Machine-learning estimates, not calculations

{"compound": "Pm-3m MgAg(100) grown on C2/m In2Si2O7(110)", "method": "ML-r2SCAN+rVV10", "remark": "this method failed a lab check: work of separation", "ideal work of separation [J/m²]": 2.2}
{"compound": "Cmce CoGe2(110) grown on P-43n Ag3PO4(110)", "method": "ML-r2SCAN+rVV10", "remark": "this method failed a lab check: work of separation", "ideal work of separation [J/m²]": 1.77}
{"compound": "I4/mmm Bi2O2Se(101) on R-3m NaYS2(10-11)", "method": "ML-r2SCAN+rVV10", "ideal work of separation [J/m²]": 0.61}
{"compound": "Fm-3m YSe(100) grown on Pca21 CoAsS(100)", "method": "ML-r2SCAN+rVV10", "remark": "this method failed a lab check: work of separation", "ideal work of separation [J/m²]": 2.06}
{"compound": "Fd-3m Co3O4(111) grown on C2/m Al2O3(100)", "method": "ML-r2SCAN+rVV10", "ideal work of separation [J/m²]": 0.85}
{"compound": "P63/mmc Ti3SiC2(0001) grown on P6/mmm SrPd5(11-21)", "method": "ML-r2SCAN+rVV10", "ideal work of separation [J/m²]": 4.41}
{"compound": "Cmcm NiB(110) grown on Fm-3m Al(100)", "method": "ML-r2SCAN+rVV10", "ideal work of separation [J/m²]": 3.22}
{"compound": "Fm-3m Ar(100) grown on I4/mmm Ba2SnO4(001)", "method": "ML-r2SCAN+rVV10", "ideal work of separation [J/m²]": 0.12}
{"compound": "R-3c LaCuO3(11-20) grown on R-3m Sr3V2O8(01-12)", "method": "ML-r2SCAN+rVV10", "remark": "this method failed a lab check: work of separation", "ideal work of separation [J/m²]": 1.32}
{"compound": "P42/nmc HfO2(001) grown on Fm-3m Cs2TeCl6(110)", "method": "ML-r2SCAN+rVV10", "ideal work of separation [J/m²]": 0.44}
{"compound": "P63/mmc Hf(10-10) grown on P63/mmc AlTi4N3(0001)", "method": "ML-r2SCAN+rVV10", "ideal work of separation [J/m²]": 4.06}
{"compound": "Fm-3m NaH(100) grown on P-3m1 SrMg2Sb2(0001)", "method": "ML-r2SCAN+rVV10", "ideal work of separation [J/m²]": 0.56}